Estimated by a model fitted to DFT

Compound, Method, Remark, Work of separation [J/m^2]
Ti5Te4(100)/CdTe(110), estimated r²SCAN+rVV10, this method failed a lab check: work of separation, 0.22
P42/nmc ZrO2(001) on P42/mcm AgTaF6(001), estimated r²SCAN+rVV10, -, 0.74
V3B4(110)/Ti8Se3(20-1), estimated r²SCAN+rVV10, -, 4.51
film of Na(110) on MnP-structured NiGe(011), estimated r²SCAN+rVV10, "this method has passed no lab check, and failed one on pairs that react", 1.47
Mn2Au(110)/Al(100), estimated r²SCAN+rVV10, -, 2.69
Tl(0001) on Ni2Si(101) (Co2Si structure), estimated r²SCAN+rVV10, "this method has passed no lab check, and failed one on pairs that react", 1.7
hexagonal NbN(10-12)/HfSiO4(110), estimated r²SCAN+rVV10, this method failed a lab check: work of separation, 2.22
Bi2Ru2O7(111)/VTc(111), estimated r²SCAN+rVV10, -, 3.69
ZrSi2(010)/MgTe(11-20), estimated r²SCAN+rVV10, this method failed a lab check: work of separation, 1.1
P-43m Cu3TaSe4(100) on P4/nmm CaHCl(001), estimated r²SCAN+rVV10, -, 0.5
film of Al(001) on Ta-terminated TaN(0001) (ε-TaN type), estimated r²SCAN+rVV10, "this method has passed no lab check, and failed one on pairs that react", 4.39
PdCoO2(01-15)/Pt(100), estimated r²SCAN+rVV10, -, 3.13
film of TiN(001) on rhombohedral oxyfluoride-structured YOF(0001), estimated r²SCAN+rVV10, this method failed a lab check: a work of adhesion's change between two substrates, 0.57
Cu2SnTe3(101)/InTe(111), estimated r²SCAN+rVV10, -, 0.81
Nb3Se4(10-10)/Cu3Al(100), estimated r²SCAN+rVV10, -, 1.43
CdO(100)/BaS(100), estimated r²SCAN+rVV10, -, 0.67
PdSi(101)/TiSi2(010) [Fddd], estimated r²SCAN+rVV10, -, 2.54
Fm-3m Ni(111) on Fm-3m Pt(100), estimated r²SCAN+rVV10, -, 4.42
fcc Co(111)/LiCl(100), estimated r²SCAN+rVV10, this method failed a lab check: work of separation, 0.35
BAs(111)B/InGaO3(0001), estimated r²SCAN+rVV10, -, 3.14
Au(111)/Ta5Si3(101), estimated r²SCAN+rVV10, -, 3.36
HfIr3(110)/PtSi(101), estimated r²SCAN+rVV10, -, 4.49
P-3m1 CaMg2Bi2(0001) on R-3m BaSiF6(11-20), estimated r²SCAN+rVV10, -, 0.51
hexagonal MoTe2(0001)/InSiTe3(0001), estimated r²SCAN+rVV10, -, 0.31